# Values estimated by a neural network for materials that may not exist

TiO(SeO4)·Na2O (space group P2_12_12_1), (101) face by ML-DFT-r2SCAN → surface energy 0.50 J/m²
Co3Tc4B6Os2 (space group Cmcm) by ML-DFT-r2SCAN → predicted E_g 0.00 eV